At the ML-DFT-HSE06 level, orthorhombic InCuSc2S4 in Cmcm, orthorhombic shows a predicted electronic band gap of 1.0 eV.
According to ML-DFT-r2SCAN, tetragonal Ga2WTi3 in P4/mmm, tetragonal has an E_form of -0.4 eV atom⁻¹.